crystal & space group & system & functional & remark & result \\
\hline
MgRh$_{2}$O$_{4}$(110) (Fd$\bar{3}$m) grown on LiC(011) (Immm) & - & - & ML-r2SCAN+rVV10 with HSE06 band edges & - & band offset VBM(MgRh$_{2}$O$_{4}$) − VBM(LiC) 1.61 eV \\
interface between Cu(111) and scheelite-type BaWO$_{4}$(101) & - & - & ML-r2SCAN+rVV10 with HSE06 band edges & - & n-type Schottky barrier 2.95 eV \\
SrO2 & I4/mmm & Cl on O's site & ML-HSE06 hybrid DFT & further charges may be stable & charge-state transition level (1+/0) referenced to the VBM 1.46 eV \\
spinel CdLa$_{2}$Se$_{4}$ & - & - & ML-r2SCAN meta-GGA & - & static dielectric constant κ 14.7 \\